* In1 O8 Ta1 Zr2 in P-1, indium antisite on the tantalum site (InTa): ML-DFT-HSE06 (remark: further charges may be stable) donor level (+/0) above Ev 0.7 eV
* interface between TiCu and AlGaN2(10-10): ML-DFT-r2SCAN interface energy E_int -0.6 J/m^2
* Sc1 Sn2 in Fddd: ML-PBEsol + SOC electron-phonon resistivity at 300 K 26 micro-ohm cm
* O14 Re2 Si5 in P2_1/c, (010) slab: ML-DFT-r2SCAN γ_surf 1.3 J/m^2
* Cs1 O4 Re1 in I4_1/a, cesium hopping between interstitial positions, ion charge: 2, path: the easiest: ML-HSE06 on a learned potential's paths migration energy ΔEm 0.2 eV
* monolayer ZrS2 on PtTe: ML-r2SCAN+rVV10 with HSE06 band edges (remark: this method failed a lab check) n-type Schottky barrier height 0.3 eV
* Cs9Rb3Ga4Ag8S16 in P21/c, (100) surface: ML-r2SCAN+rVV10 ionisation energy 3.7 eV
* Ga1 N2 Sr1 in R-3m, (10-14) slab: ML-DFT-PBEsol electron work function 3.2 eV
* Hf12Ta10Ti5Co3W2 in Cm: ML-DFT-r2SCAN ΔEf 0.0 eV/atom
* Li20ZrSn4O20 in R-3: ML-DFT-r2SCAN static dielectric constant 12
* C2 Nb1 Th1 in R-3m: ML-DFT-r2SCAN electron-phonon resistivity at 300 K 48 micro-ohm cm
* Cu(111)/Sn-terminated SrSnO3(010) interface: ML-r2SCAN+rVV10 (remark: this method failed a lab check) ideal work of separation 1.6 J/m^2
* non-crystalline Si-B-Mg-O (cation ratio Si:B:Mg = 69:20:11): ML-r2SCAN+rVV10 (remark: a learned potential made the glass) Young's modulus (Y) 59 GPa
* GaAs0.875P0.125/Ge on Si(110): ML-HSE06 + SOC (remark: this method failed a lab check) ΔEc (Ge relative to GaAs0.875P0.125) -0.2 eV
* In1 N1 Ni3 in Pm-3m, (111) slab: ML-RPBE adsorption energy of atomic oxygen at the GGA-RPBE level 0.4 eV
* MgSe/AlSb heterojunction on a (001) GaSb substrate: ML-HSE06 + SOC (remark: this method failed a lab check) ΔEv (MgSe relative to AlSb) -2.1 eV
* Hg1 Mg2 Te3 in Imm2: ML-r2SCAN and r2SCAN+rVV10 static dielectric constant 10
* Al0.9Y0.1O1.5 gate dielectric on GaN: ML-r2SCAN with hybrid band edges (remark: a learned potential made the glass; this method failed a lab check) ΔEc (Al0.9Y0.1O1.5 relative to GaN) 2.4 eV
* C1 Mg2 in Fm-3m, carbon-site vacancy (VC): ML-DD-RSH-CAM (remark: further charges may be stable) donor level (+/0) above Ev 1.4 eV
* La1 Si1 Te3 in R-3, Te and La on each other's sites, charge: 0: ML-DFT-r2SCAN close anti-site pair energy 3.7 eV
* O8 Pu1 Sc2 U1 in Pmmm: ML-DFT-r2SCAN effective mass of electrons 5 mₑ
* interface between HfRu and BAs(001): ML-DFT-r2SCAN interface energy E_int 1.2 J/m^2
* Pt2 Si3 Zn1 in R3m, (01-15) slab: ML-DFT-r2SCAN γ_surf 1.1 J/m^2
* B2 Er1 Os1 in Pnma, (101) slab: ML-DFT-r2SCAN electron work function 2.6 eV